Machine-learning estimates, not calculations

| Crystal | Symmetry | Case | Theory | Result |
|---|---|---|---|---|
| wurtzite ZnO | P63mc | H_i-Li_i complex | ML-estimated HSE06 | binding energy for all-neutral constituents -0.32 eV |
| Si-I | - | Se_Si-Mn_i complex | ML-estimated HSE06 | binding energy (positive if they attract) (Se_Si(0) + Mn_i(+1) → Se_Si–Mn_i(+1)) 1.14 eV |